Calculated results with some random noise added

## hexagonal GaN, substitutional silicon on the gallium sublattice next to substitutional tin on the gallium sublattice
approximate HSE06 results
complex binding energy for total charge +2: -0.63 eV

## cubic Sc2O3 (space group Ia-3), F substituting for O paired with an O vacancy
approximate HSE06 results
transition level below conduction band (+1/0): 0.99 eV

## 2H-AlN, scandium in place of one aluminum atom next to titanium substituting for aluminum
approximate HSE06 results
binding energy of the neutral pair: 0.24 eV

## zinc-blende GaAs (space group F-43m), C on As's site next to Te on As's site
approximate HSE06 results
pair binding energy (C_As(-1) + Te_As(+1) → C_As–Te_As(0)): 0.47 eV

## monoclinic HfO2, vacancy-assisted F on O sites (with V_O) [+3]
approximate HSE06 results
remark: The guest and the vacancy have formal charges of one sign, so they may repel, and be kept together only by the definition
long-range migration barrier (within the (1 0 0) plane): 1.72 eV

## hexagonal La2O3 (space group P-3m1), nearest-neighbor pair of a vacant O site and Si substituting for La
approximate HSE06 results
binding energy of the +2 complex: 0.27 eV

## monoclinic Ga2O3, substitutional Zn on the Ga site and substitutional C on the O site on neighbouring sites
approximate HSE06 results
pair binding energy at total charge -1: -0.04 eV

## bixbyite Y2O3, single N atom replacing O adjacent to a vacant O site
approximate HSE06 results
remark: N_O–v_O(+6) has rearranged away from the named sites; N_O–v_O(+6) may not be converged
binding energy (positive if they attract) (N_O(+4) + v_O(+2) → N_O–v_O(+6)): -2.03 eV

## Si-I, single Ga atom replacing Si adjacent to the Mn interstitial
approximate HSE06 results
binding energy (positive if they attract) (between neutral defects): 1.05 eV

## α-quartz SiO2, tin at a silicon site paired with an O_i interstitial
approximate HSE06 results
charge-conserving binding energy for Sn_Si(0) + O_i(-2) → Sn_Si–O_i(-2): 1.2 eV

## 4H-SiC, complex of P substituting for C and P in place of one C atom
approximate HSE06 results
pair binding energy for a Fermi level at the valence band's top: -0.38 eV

## rutile SnO2, diffusing Ga interstitials carrying total charge +3
approximate HSE06 results
energy barrier for diffusion (excluding formation) (along [0 0 1]): 0.07 eV

## HfZrO4 (space group Pc), H_i-O_i pair, an ordered alloy
approximate HSE06 results
reaction energy gain for H_i(-1) + O_i(-2) → H_i–O_i(-3): 0.52 eV

## alpha-quartz GeO2 (space group P3121), one F atom in place of a host O atom and the P_Ge substitutional defect side by side
approximate HSE06 results
binding energy at E_F = mid-gap: -0.46 eV

## cubic BN, B-site Al with an adjacent B vacancy [-3]
approximate r2SCAN results
migration barrier (in all three dimensions): 3.47 eV

## In2O3 (space group Ia-3), migration of interstitial Al, bixbyite, charge +3
approximate r2SCAN results
migration energy (in all three dimensions): 1.78 eV

## corundum (Al2O3), complex of a C atom occupying an O site and Zr at an Al site
approximate HSE06 results
transition level for +3/+2 relative to the VBM: 2.7 eV

## ZrSiO4, C_O + V_O complex in the -2 charge state, zircon-type
approximate r2SCAN results
migration enthalpy (in all three dimensions): 4.04 eV

## sinoite (Si2N2O), O atom occupying a N site paired with a missing Si atom
approximate HSE06 results
remark: O_N–v_Si can rearrange into a lower defect; the host may rearrange around v_Si(-2); v_Si can rearrange into a lower defect
fixed-charge binding energy (q = -1): 4.08 eV

## SiGe, ordered as zinc blende (the real alloy is random), C on Si's site next to Sn on Ge's site
approximate HSE06 results
remark: C_Si–Sn_Ge(0) can rearrange into a lower defect; C_Si(0) can rearrange into a lower defect; Sn_Ge(0) can rearrange into a lower defect
binding energy associated with C_Si(0) + Sn_Ge(0) → C_Si–Sn_Ge(0): 0.49 eV

## zinc-blende InP (space group F-43m), nearest-neighbour pair of the H interstitial and S on the P sublattice
approximate HSE06 results
binding energy (positive if they attract) (between neutral defects): 0.68 eV

## hcp Ti, Mn_Ti with a neighbouring V_Ti
approximate r2SCAN results
rate-limiting migration barrier (within the (0 0 1) plane): 1.3 eV

## monoclinic ZrO2, Cl-on-O substitution paired with a single C atom replacing O at nearest-neighbour distance
approximate HSE06 results
remark: a level of C_O–Cl_O may be missing
equilibrium binding energy at mid-gap: -0.1 eV

## beta-Si3N4, B_Si-Ti_Si complex
approximate HSE06 results
binding energy of the pair in charge state -2: -0.69 eV